ordered Ca2Hf0.5Zr0.5Mg (space group I4/mmm)
functional: ML-r2SCAN meta-GGA
minimum principal-axis bare plasma energy ħω_p,min: 1.8 eV

La2HfPdIr2Zn3 (space group Amm2)
functional: ML-r2SCAN meta-GGA
minimum principal-axis bare plasma energy ħω_p,min: 2.7 eV

Mg2Ti4Cu7Ir6Pt (space group R3m)
functional: ML-r2SCAN meta-GGA
minimum principal-axis bare plasma energy ħω_p,min: 2.8 eV

Y3Zn2Pd3In (space group Amm2)
functional: ML-r2SCAN meta-GGA
minimum principal-axis bare plasma energy ħω_p,min: 3.0 eV